Within ML-r2SCAN meta-GGA, tetragonal NiPt3S4 (P42/m) is found to have an E_f of -0.51 eV atom⁻¹.
amorphous B30Se33Te37 was studied in ML-r²SCAN+rVV10 (remark: a learned potential made the glass), where its mass density (ρ) equals 4.41 g cm⁻³.
monoclinic K2CaP2O7 (P21/c) was studied in ML-r2SCAN meta-GGA, where its valence-band hole effective mass equals 13.1 mₑ.
Within ML-r²SCAN+rVV10, a dilute Nb dopant in rhombohedral P (R-3m) is found to have an impurity solution energy relative to its pure element of 0.29 eV.
amorphous N42Hf28Si28Sr2 oxide was studied in ML-r²SCAN+rVV10 (remark: a learned potential made the glass), where its mass density (ρ) equals 4.70 g cm⁻³.
Within ML-r²SCAN+rVV10 with HSE06 band edges, the Tb2O2Te(101) [I4/mmm]/Ge(110) [Fd-3m] heterointerface (remark: 4f levels left out) is found to have a valence-band edge of the film above that of the substrate of -0.54 eV.
Within ML-r2SCAN meta-GGA, B4Zn2O (Fd-3m) is found to have a modulus of elasticity in shear of 108 GPa.
Migration of the Co vacancy in tetragonal Nb4Co5 (I4/mmm) (path: the easiest) was studied in ML-r²SCAN on a learned potential's paths, where its migration energy ΔE_m equals 1.30 eV.
Within ML-r2SCAN meta-GGA, the (001) surface of Sr4GeN4 (P-1) (from the bulk band edges) is found to have an ionization potential of 1.84 eV.
bilayer Fe2Se5 (space group 15) was studied in ML-r²SCAN+rVV10 (remark: this method failed a lab check), where its reversible work of separation per unit interface area equals 0.417 J/m^2.
Within ML-HSE06+SOC, the Zn0.0625Cd0.9375Se/Zn0.5Mg0.5Se heterojunction on a (001) Zn0.5Mg0.5Se substrate (remark: this method failed a lab check) is found to have a conduction-band edge of the second layer above that of the first layer of 1.00 eV.
TeO2(100) with an Ir(111) overlayer was studied in ML-r²SCAN+rVV10 (remark: this method failed a lab check), where its interfacial cleavage energy equals 0.90 J/m^2.